Calculated results with some random noise added

Q: What does approximate HSE06 give for F on O's site next to Mg on Hf's site in HfZrO4 [Pc] (an ordered alloy)?
A: The energy released by the reaction F_O(+1) + Mg_Hf(-2) → F_O–Mg_Hf(-1) is 0.67 eV.

Q: What does approximate HSE06 give for a nearest-neighbor pair of a H_i interstitial and Mg on the Si site in quartz (SiO2) [P3221] (remark: Mg_Si–H_i(-3) is lower with its parts further apart; the host may rearrange around Mg_Si–H_i(-3); Mg_Si–H_i(-3) may not be converged)?
A: The binding energy for E_F pinned at the conduction band's bottom is -1.52 eV.

Task: estimate the approximate HSE06 result for substitutional Al on the Hf site as a nearest neighbour of an extra Li atom between lattice sites in m-HfO2 (remark: some electrons of Al_Hf–Li_i(-1) may be the host's own).
Answer: energy released by the reaction Al_Hf(-1) + Li_i(0) → Al_Hf–Li_i(-1) 0.71 eV

Q: What does approximate HSE06 give for a complex of a Be_B substitution and beryllium substituting for boron in zinc-blende BAs?
A: The defect-pair binding energy for Be_B(-1) + Be_B(-1) + h⁺ → Be_B–Be_B(-1) is 0.05 eV.

Q: What does approximate HSE06 give for substitutional S on the O site adjacent to Mg substituting for Zn in wurtzite ZnO?
A: The binding energy, neutral complex from neutral partners is -1.14 eV.

Task: estimate the approximate HSE06 result for a complex of boron substituting for gallium and a Li_i interstitial in zinc-blende GaAs.
Answer: fixed-charge binding energy (q = +1) -0.6 eV

Q: What does approximate HSE06 give for one Se atom in place of a host Si atom and B at a site normally held by Si on neighbouring sites in c-Si?
A: The complex binding energy, B_Si(-1) + Se_Si(+2) → B_Si–Se_Si(+1) is 1.17 eV.

Q: What does approximate HSE06 give for interstitial H adjacent to a single Hf atom replacing Ge in quartz-type GeO2?
A: The binding energy when E_F lies at mid-gap is 0.33 eV.

Q: What does approximate HSE06 give for O replacing a N atom beside B replacing a Si atom in sinoite (Si2N2O)?
A: The energy gain upon B_Si(-1) + O_N(+1) → B_Si–O_N(0) is 1.86 eV.

Task: estimate the approximate HSE06 result for Ti substituting for Mo beside O substituting for S in bulk 2H-MoS2.
Answer: charge-neutral pair binding energy 0.08 eV